Surrogate-model predictions

We ran ML-predicted HSE06 on the nearest-neighbour pair of one Fe atom in place of a host Ti atom and W on the Sr sublattice in tetragonal SrTiO3 (space group I4/mcm) (remark: shallow levels aren't counted) and found that its -1/-2 thermodynamic level (from VBM) is 3.36 eV. When N on C's site next to W on C's site in cubic diamond (C) is calculated with ML-HSE06 (remark: shallow levels aren't counted), the position of the +2/+1 level above the VBM is 0.99 eV. When the Al_Zr-Ge_Hf pair in Hf0.5Zr0.5O2 in hafnia's polar orthorhombic form, with Hf and Zr in alternate (001) planes is calculated with ML-HSE06 (remark: shallow levels aren't counted), the transition level above valence band (0/-1) is 1.04 eV. When a complex of lithium at an aluminum site and a V_O vacancy in θ-Al2O3 is calculated with surrogate HSE06 (remark: shallow levels aren't counted), the +1/0 ionization level above the VBM is 0.43 eV. When Nb on the Hf site next to a Sc_Hf substitution in hafnon, HfSiO4 is calculated with ML-estimated HSE06 (remark: shallow levels aren't counted), the thermodynamic +1/0 level above the valence band is 0.2 eV. When P on the Si site next to Sr on the Si site in β-Si3N4 (space group P63/m) is calculated with ML-estimated HSE06 (remark: shallow levels aren't counted), the transition level above valence band (+1/0) is 1.1 eV. When the Al_Ge-Fe_i pair in germanium is calculated with ML-HSE06 (remark: shallow levels aren't counted), the transition level above valence band (+1/0) is 0.04 eV. We ran ML-HSE06 on Ti on Zn's site next to interstitial H in zinc-blende ZnS (remark: shallow levels aren't counted) and found that its E(+1/0) − E_VBM is 2.05 eV.